Rough figures, taken from calculations and perturbed at random

o-HfO2 (Pca21), C on O's site next to Mg on Hf's site by approximate HSE06 → +2/+1 charge-state transition energy above the VBM 3.02 eV
monoclinic ZrO2 (P21/c), complex of N in place of one O atom and a F atom at an interstitial site by approximate HSE06 (remark: N_O–F_i(0) can rearrange into a lower defect; N_O–F_i can rearrange into a lower defect) → position of the 0/-2 level above the VBM 2.43 eV
4H-SiC, vacant C site beside Sc substituting for Si by approximate HSE06 → thermodynamic -1/-2 level above the valence band 2.47 eV